hexagonal BaCu2Ga (P63/mmc, hexagonal) by ML-r2SCAN → energy of formation -0.24 eV/atom
triclinic Ge5Si11 (P1, triclinic), Ga-for-Ge substitution by ML-HSE06 (remark: further charges may be stable) → transition level above valence band (0/-1) 0.02 eV
rhombohedral Ba2CdC6O6N6 (R-3, rhombohedral), antisite O on the N sublattice by ML-r²SCAN with HSE06 band edges (remark: further charges may be stable) → transition level above valence band (0/-1) 4.53 eV
tetragonal K3Na4LiSc2P20 (P-42m, tetragonal) by ML-r2SCAN → mean lattice thermal conductivity with one isotope of each element at 300 K by the Boltzmann equation in r2SCAN 0.55 W/(m K)
rhombohedral Ag24(NbO4)(VO4)6(IO4) (R3, rhombohedral) by ML-HSE06 → estimated band gap 1.87 eV
a-La2O3-Ta2O5-Al2O3 (molar ratio 61:32:7) by ML-r2SCAN (remark: a learned potential made the glass) → static dielectric constant 22.0
monoclinic AcWO4Br (C2/m, monoclinic) by ML-r2SCAN → hole mass 1.31 m_e
a-TiO2-Nb2O5-BaO (molar ratio 81.3:7:11.8) by ML-r²SCAN+rVV10 (remark: a learned potential made the glass) → Young's modulus 101 GPa